{"compound": "(113)-oriented BaMg4Au surface", "space_group": "Pmma", "method": "ML-r2SCAN", "work function [eV]": 3.14}